Estimates, from a fitted model

Columns: ML-estimated forbidden gap [electron-volts]; ML-estimated enthalpy of formation [eV atom⁻¹]; ML-estimated bulk modulus B [GPa]
Ca2Rb2I6 | 5.0 -1.8 13.8
Al0.6In0.4CuS2 | 2.4 -0.8 83
CdMn2O2 | 2.0 -1.5 98
Bi4Ti0.14Si2.86O12 | 4.2 -2.2 70
Sc0.2Lu0.8AuSn | 0.27 -0.8 95
Bi2HgTe4 | 0.24 -0.19 35.8
As2Ge2SeS4 | 2.1 -0.28 18.2
Al0.21Ga0.79P | 2.3 -0.58 87
Hf2Cs3As5S18 | 2.3 -0.74 17.9
Ba2Al6H3.95F0.05O13 | 6.3 -2.9 81
Au2SeO4 (P2_13, no. 198) | 2.3 -0.38 42.7
LaTlSe2 | 1.9 -1.6 35.7
Ba2Nd0.9La0.1NbO6 | 3.9 -3.3 131
Ag2HgS1.97Ge0.03 | 1.5 -0.18 49.8
PdSmSb (F-43m, no. 216) | 0.21 -1.2 92
Zn0.21Cd0.79S | 2.6 -0.8 63
MnMgNa3C3 | 1.2 0.11 48.7
Nd3K3Sb4Se16 | 1.3 -1.0 26.0
Pr0.6Sm0.4FeO3 | 1.9 -2.8 169
TiEuClO3 (C2/m, no. 12) | 2.8 -3.2 91
I3Pb0.34Sn0.66Tl | 1.8 -0.59 16.6
La2.7Bi0.3InGe0.5S7 | 2.2 -1.7 58
NdKSiTe4 | 1.6 -1.0 19.7
AgAl2S3Br | 3.4 -1.1 31.1